Q: What does ML-HSE06 with spin–orbit coupling give for the junction between In$_{0.6875}$Al$_{0.3125}$As$_{0.1875}$P$_{0.8125}$ and In$_{0.5}$Al$_{0.5}$As$_{0.875}$Sb$_{0.125}$, (001) orientation, at the in-plane lattice constant of InP (remark: this method failed a lab check)?
A: The conduction band offset of In$_{0.5}$Al$_{0.5}$As$_{0.875}$Sb$_{0.125}$ with respect to In$_{0.6875}$Al$_{0.3125}$As$_{0.1875}$P$_{0.8125}$ is -0.12 eV.

Q: What does ML-HSE06 with spin–orbit coupling give for the junction between InP and In$_{0.1875}$Al$_{0.8125}$As$_{0.5625}$Sb$_{0.4375}$, (001) orientation, at the in-plane lattice constant of InP (remark: this method failed a lab check)?
A: The conduction band offset of In$_{0.1875}$Al$_{0.8125}$As$_{0.5625}$Sb$_{0.4375}$ with respect to InP is 0.68 eV.

Q: What does ML-HSE06 with spin–orbit coupling give for the junction between GaAs$_{0.75}$P$_{0.1875}$Sb$_{0.0625}$ and Zn$_{0.5625}$Mg$_{0.4375}$S$_{0.1875}$Se$_{0.8125}$, (001) orientation, at the in-plane lattice constant of InP (remark: this method failed a lab check)?
A: The conduction band offset of Zn$_{0.5625}$Mg$_{0.4375}$S$_{0.1875}$Se$_{0.8125}$ with respect to GaAs$_{0.75}$P$_{0.1875}$Sb$_{0.0625}$ is 0.46 eV.

Q: What does ML-HSE06 with spin–orbit coupling give for the junction between In$_{0.25}$Al$_{0.0625}$Ga$_{0.6875}$Sb and AlSb$_{0.5}$As$_{0.5}$, (001) orientation, at the in-plane lattice constant of InP (remark: this method failed a lab check)?
A: The conduction band offset of AlAs$_{0.5}$Sb$_{0.5}$ with respect to In$_{0.25}$Al$_{0.0625}$Ga$_{0.6875}$Sb is 0.09 eV.

Task: estimate the ML-HSE06 with spin–orbit coupling result for Al0.25Ga0.75As0.625P0.375/GaP on GaAs(001) (remark: this method failed a lab check).
Answer: conduction band offset of GaP with respect to Al$_{0.25}$Ga$_{0.75}$As$_{0.625}$P$_{0.375}$ -0.27 eV

Q: What does ML-HSE06 with spin–orbit coupling give for the junction between Ge and Zn$_{0.1875}$Cd$_{0.3125}$Mg$_{0.5}$S, (110) orientation, at the in-plane lattice constant of Ge (remark: this method failed a lab check)?
A: The conduction band offset of Zn$_{0.1875}$Cd$_{0.3125}$Mg$_{0.5}$S with respect to Ge is 0.04 eV.

Task: estimate the ML-HSE06 with spin–orbit coupling result for the junction between In$_{0.25}$Al$_{0.25}$Ga$_{0.5}$As and GaP$_{0.875}$As$_{0.125}$, (001) orientation, at the in-plane lattice constant of In$_{0.25}$Ga$_{0.75}$As (remark: this method failed a lab check).
Answer: conduction band offset of GaAs$_{0.125}$P$_{0.875}$ with respect to In$_{0.25}$Al$_{0.25}$Ga$_{0.5}$As 0.01 eV

Q: What does ML-HSE06 with spin–orbit coupling give for the junction between Ga$_{0.3125}$Al$_{0.6875}$As and In$_{0.3125}$Ga$_{0.6875}$As$_{0.75}$P$_{0.25}$, (110) orientation, at the in-plane lattice constant of In$_{0.8125}$Ga$_{0.1875}$P (remark: this method failed a lab check)?
A: The conduction band offset of In$_{0.3125}$Ga$_{0.6875}$As$_{0.75}$P$_{0.25}$ with respect to Al$_{0.6875}$Ga$_{0.3125}$As is -0.62 eV.

Task: estimate the ML-HSE06 with spin–orbit coupling result for the junction between In$_{0.6875}$Ga$_{0.3125}$As$_{0.75}$P$_{0.25}$ and Al$_{0.8125}$In$_{0.1875}$As, (001) orientation, at the in-plane lattice constant of InAs (remark: this method failed a lab check).
Answer: conduction band offset of In$_{0.1875}$Al$_{0.8125}$As with respect to In$_{0.6875}$Ga$_{0.3125}$As$_{0.75}$P$_{0.25}$ 0.80 eV

Task: estimate the ML-HSE06 with spin–orbit coupling result for In0.875Al0.125As0.5625P0.4375/In0.1875Al0.8125As0.6875Sb0.3125 on InAs0.6875P0.3125(110) (remark: this method failed a lab check).
Answer: conduction band offset of In$_{0.1875}$Al$_{0.8125}$As$_{0.6875}$Sb$_{0.3125}$ with respect to In$_{0.875}$Al$_{0.125}$As$_{0.5625}$P$_{0.4375}$ 0.77 eV

Q: What does ML-HSE06 with spin–orbit coupling give for the junction between GaP$_{0.0625}$As$_{0.9375}$ and Ga$_{0.125}$Al$_{0.875}$As, (001) orientation, at the in-plane lattice constant of In$_{0.1875}$Al$_{0.8125}$As (remark: this method failed a lab check)?
A: The conduction band offset of Al$_{0.875}$Ga$_{0.125}$As with respect to GaAs$_{0.9375}$P$_{0.0625}$ is 0.24 eV.

Q: What does ML-HSE06 with spin–orbit coupling give for Ge/Cd0.3125Mg0.6875S0.125Se0.875 on GaAs(001) (remark: this method failed a lab check)?
A: The conduction band offset of Cd$_{0.3125}$Mg$_{0.6875}$S$_{0.125}$Se$_{0.875}$ with respect to Ge is 0.06 eV.

Task: estimate the ML-HSE06 with spin–orbit coupling result for the junction between In$_{0.375}$Al$_{0.375}$Ga$_{0.25}$N and Al$_{0.6875}$In$_{0.3125}$N, (0001) orientation, at the in-plane lattice constant of In$_{0.125}$Ga$_{0.875}$N (remark: this method failed a lab check).
Answer: conduction band offset of In$_{0.3125}$Al$_{0.6875}$N with respect to In$_{0.375}$Al$_{0.375}$Ga$_{0.25}$N 0.40 eV

Q: What does ML-HSE06 with spin–orbit coupling give for the junction between In$_{0.375}$Al$_{0.5625}$Ga$_{0.0625}$P and Mg$_{0.0625}$Zn$_{0.9375}$Se, (001) orientation, at the in-plane lattice constant of InP (remark: this method failed a lab check)?
A: The conduction band offset of Zn$_{0.9375}$Mg$_{0.0625}$Se with respect to In$_{0.375}$Al$_{0.5625}$Ga$_{0.0625}$P is -0.03 eV.

Q: What does ML-HSE06 with spin–orbit coupling give for the junction between Ga$_{0.5625}$In$_{0.4375}$As and Al$_{0.9375}$Ga$_{0.0625}$As$_{0.5}$Sb$_{0.5}$, (001) orientation, at the in-plane lattice constant of GaAs (remark: this method failed a lab check)?
A: The conduction band offset of Al$_{0.9375}$Ga$_{0.0625}$As$_{0.5}$Sb$_{0.5}$ with respect to In$_{0.4375}$Ga$_{0.5625}$As is 0.42 eV.

Q: What does ML-HSE06 with spin–orbit coupling give for the junction between InP$_{0.4375}$As$_{0.5625}$ and Al$_{0.25}$Ga$_{0.75}$As$_{0.75}$Sb$_{0.25}$, (001) orientation, at the in-plane lattice constant of InP (remark: this method failed a lab check)?
A: The conduction band offset of Al$_{0.25}$Ga$_{0.75}$As$_{0.75}$Sb$_{0.25}$ with respect to InAs$_{0.5625}$P$_{0.4375}$ is 0.46 eV.

Task: estimate the ML-HSE06 with spin–orbit coupling result for the junction between In$_{0.25}$Ga$_{0.75}$As$_{0.4375}$P$_{0.5625}$ and InP, (001) orientation, at the in-plane lattice constant of In$_{0.75}$Al$_{0.25}$As (remark: this method failed a lab check).
Answer: conduction band offset of InP with respect to In$_{0.25}$Ga$_{0.75}$As$_{0.4375}$P$_{0.5625}$ 0.04 eV

Task: estimate the ML-HSE06 with spin–orbit coupling result for the junction between Ga$_{0.6875}$Al$_{0.3125}$P and Ga$_{0.875}$Al$_{0.125}$P, (001) orientation, at the in-plane lattice constant of In$_{0.125}$Al$_{0.875}$As (remark: this method failed a lab check).
Answer: conduction band offset of Al$_{0.125}$Ga$_{0.875}$P with respect to Al$_{0.3125}$Ga$_{0.6875}$P 0.03 eV

Q: What does ML-HSE06 with spin–orbit coupling give for GaAs/In0.1875Al0.8125As0.5P0.5 on In0.1875Al0.8125P(001) (remark: this method failed a lab check)?
A: The conduction band offset of In$_{0.1875}$Al$_{0.8125}$As$_{0.5}$P$_{0.5}$ with respect to GaAs is -0.20 eV.

Task: estimate the ML-HSE06 with spin–orbit coupling result for the junction between Ga$_{0.5625}$In$_{0.4375}$As and AlSb$_{0.6875}$As$_{0.3125}$, (001) orientation, at the in-plane lattice constant of AlAs$_{0.8125}$Sb$_{0.1875}$ (remark: this method failed a lab check).
Answer: conduction band offset of AlAs$_{0.3125}$Sb$_{0.6875}$ with respect to In$_{0.4375}$Ga$_{0.5625}$As 0.60 eV

Task: estimate the ML-HSE06 with spin–orbit coupling result for the junction between Ga$_{0.4375}$In$_{0.5625}$As and In$_{0.5625}$Al$_{0.4375}$As$_{0.0625}$P$_{0.9375}$, (001) orientation, at the in-plane lattice constant of GaAs (remark: this method failed a lab check).
Answer: conduction band offset of In$_{0.5625}$Al$_{0.4375}$As$_{0.0625}$P$_{0.9375}$ with respect to In$_{0.5625}$Ga$_{0.4375}$As 0.65 eV

Q: What does ML-HSE06 with spin–orbit coupling give for the junction between Ge and Ge$_{0.15625}$Si$_{0.84375}$, (001) orientation, at the in-plane lattice constant of Si (remark: this method failed a lab check)?
A: The conduction band offset of Si$_{0.84375}$Ge$_{0.15625}$ with respect to Ge is -0.35 eV.

Task: estimate the ML-HSE06 with spin–orbit coupling result for the junction between CdSe and In$_{0.125}$Al$_{0.8125}$Ga$_{0.0625}$As$_{0.625}$P$_{0.25}$Sb$_{0.125}$, (110) orientation, at the in-plane lattice constant of GaAs (remark: this method failed a lab check).
Answer: conduction band offset of In$_{0.125}$Al$_{0.8125}$Ga$_{0.0625}$As$_{0.625}$P$_{0.25}$Sb$_{0.125}$ with respect to CdSe 0.80 eV

Q: What does ML-HSE06 with spin–orbit coupling give for ZnO/In0.375Al0.5Ga0.125N on Cd0.0625Zn0.9375O(10−10) (remark: this method failed a lab check)?
A: The conduction band offset of In$_{0.375}$Al$_{0.5}$Ga$_{0.125}$N with respect to ZnO is -0.09 eV.